At the ML-r2SCAN+U level, triclinic Ca2MnWO6 in P1, #1 (calculated at 300 K) shows a monoisotopic lattice thermal conductivity of 3.7 W/(m K).